Estimated by a model fitted to DFT

compound & theory & remark & result \\
\hline
Ni(001) on Zr-ended ZrB2(0001) (aluminium diboride structure) & ML-predicted r2SCAN+rVV10 & this method has passed no lab check, and failed one on pairs that react & reversible work per unit area to separate the interface into two free surfaces 5.08 J m-2 \\
R-3m PdCoO2(0001) on Fm-3m Li2Se(110) & ML-predicted r2SCAN+rVV10 & this method failed a lab check: work of separation & work per unit area to separate the interface into two free surfaces 1.86 J m-2 \\
P-31m BaSb2O6(10-11) on P2/c InNbO4(110) & ML-predicted r2SCAN+rVV10 & - & work per unit area to separate the interface into two free surfaces 1.49 J m-2 \\
tungsten(110)/sodium tantalate (010) stack & ML-predicted r2SCAN+rVV10 & this method failed a lab check: a work of adhesion's change between two substrates & reversible work per unit area to separate the interface into two free surfaces 0.9 J m-2 \\
tetragonal dihafnium silicide (211)/cubic Ca$_3$BiN(110) & ML-predicted r2SCAN+rVV10 & this method failed a lab check: work of separation & work per unit area to separate the interface into two free surfaces 1.14 J m-2 \\
gold(001)/Mg-terminated potassium magnesium fluoride (001) stack & ML-predicted r2SCAN+rVV10 & this method failed a lab check: a work of adhesion's change between two substrates & reversible work per unit area to separate the interface into two free surfaces 0.52 J m-2 \\
cubic YbHg(110)/cubic dititanium carbide (100) & ML-predicted r2SCAN+rVV10 & - & work per unit area to separate the interface into two free surfaces 2.18 J m-2 \\
Pnnm Pd2B(110) on Fm-3m SnTe(110) & ML-predicted r2SCAN+rVV10 & this method failed a lab check: work of separation & work per unit area to separate the interface into two free surfaces 1.46 J m-2 \\
Fm-3m LaSe(100) on Fm-3m ZrN(100) & ML-predicted r2SCAN+rVV10 & - & work per unit area to separate the interface into two free surfaces 0.96 J m-2 \\
platinum(111)/diamond-structured carbon(001) stack & ML-predicted r2SCAN+rVV10 & this method failed its lab check & reversible work per unit area to separate the interface into two free surfaces 4.13 J m-2 \\
Pmc21 AlGaN2(100) [wurtzite (11-20)] on R-3c CaCO3(10-14) & ML-predicted r2SCAN+rVV10 & - & work per unit area to separate the interface into two free surfaces 1.18 J m-2 \\
rhombohedral Sb$_2$Te$_2$Se(0001)/cubic beryllium selenide (110) & ML-predicted r2SCAN+rVV10 & - & work per unit area to separate the interface into two free surfaces 0.24 J m-2 \\
bcc potassium(110)/trigonal CaMg$_2$As$_2$(0001) & ML-predicted r2SCAN+rVV10 & this method failed a lab check: work of separation & work per unit area to separate the interface into two free surfaces 0.34 J m-2 \\
antifluorite potassium sulfide (110)/orthorhombic Sr$_2$SnS$_4$(100) & ML-predicted r2SCAN+rVV10 & - & work per unit area to separate the interface into two free surfaces 0.57 J m-2 \\
P-6m2 WC(10-10) on Pm-3m LaSn3(110) & ML-predicted r2SCAN+rVV10 & - & work per unit area to separate the interface into two free surfaces 2.31 J m-2 \\
orthorhombic PdP$_2$O$_6$(210)/tetragonal lead titanate (100) & ML-predicted r2SCAN+rVV10 & - & work per unit area to separate the interface into two free surfaces 0.96 J m-2 \\
Im-3m V(100) on P42/mnm ZnSb2O6(100) & ML-predicted r2SCAN+rVV10 & this method failed a lab check: work of separation & work per unit area to separate the interface into two free surfaces 4.57 J m-2 \\
tetragonal AlInAs$_2$(100) [zincblende (110)]/half-Heusler ZrCoBi(100) & ML-predicted r2SCAN+rVV10 & - & work per unit area to separate the interface into two free surfaces 1.48 J m-2 \\
Fm-3m Ir(100) on Fm-3m CaO(100) & ML-predicted r2SCAN+rVV10 & this method failed a lab check: work of separation & work per unit area to separate the interface into two free surfaces 1.19 J m-2 \\
L12 HfIr$_3$(111)/hexagonal SrPd$_5$(0001) & ML-predicted r2SCAN+rVV10 & - & work per unit area to separate the interface into two free surfaces 4.37 J m-2 \\
hexagonal Ti$_3$Se$_4$(10$\bar{1}$0)/scheelite-type hafnium germanate (001) & ML-predicted r2SCAN+rVV10 & this method failed a lab check: work of separation & work per unit area to separate the interface into two free surfaces 1.26 J m-2 \\
magnesium(0001)/Y-terminated yttrium diboride (11$\bar{2}$1) stack & ML-predicted r2SCAN+rVV10 & this method has passed no lab check, and failed one on pairs that react & reversible work per unit area to separate the interface into two free surfaces 1.27 J m-2 \\
L10 platinum manganese (101)/cubic sodium bromide (100) & ML-predicted r2SCAN+rVV10 & this method failed a lab check: work of separation & work per unit area to separate the interface into two free surfaces 0.49 J m-2 \\
palladium(111)/ditantalum silicide (112) stack & ML-predicted r2SCAN+rVV10 & this method has passed no lab check, and failed one on pairs that react & reversible work per unit area to separate the interface into two free surfaces 4.54 J m-2 \\
rhombohedral bismuth telluride (0001)/monoclinic zirconium triselenide (001) & ML-predicted r2SCAN+rVV10 & - & work per unit area to separate the interface into two free surfaces 0.29 J m-2 \\
Ag(111) on Si-ended Ti3SiC2(0001) (312 MAX structure) & ML-predicted r2SCAN+rVV10 & this method has passed no lab check, and failed one on pairs that react & reversible work per unit area to separate the interface into two free surfaces 2.19 J m-2 \\
P-6m2 WC(10-11) on P-3m1 CaMg2As2(0001) & ML-predicted r2SCAN+rVV10 & this method failed a lab check: work of separation & work per unit area to separate the interface into two free surfaces 2.11 J m-2 \\
AuCu3-type TmIn$_3$(110)/orthorhombic Ag$_3$Sn(001) & ML-predicted r2SCAN+rVV10 & - & work per unit area to separate the interface into two free surfaces 1.6 J m-2 \\
Cmcm SrSn(010) on I-4 Ni3P(101) & ML-predicted r2SCAN+rVV10 & - & work per unit area to separate the interface into two free surfaces 1.97 J m-2 \\
I4/mmm In(110) on Aea2 Si2CN4(100) & ML-predicted r2SCAN+rVV10 & this method failed a lab check: work of separation & work per unit area to separate the interface into two free surfaces 0.95 J m-2 \\
Ti(0001) on W2B(101) (CuAl2 structure) & ML-predicted r2SCAN+rVV10 & this method has passed no lab check, and failed one on pairs that react & reversible work per unit area to separate the interface into two free surfaces 5.79 J m-2 \\
bcc tungsten(110)/rhombohedral RbTmO$_2$(10$\bar{1}$4) & ML-predicted r2SCAN+rVV10 & this method failed a lab check: work of separation & work per unit area to separate the interface into two free surfaces 1.35 J m-2 \\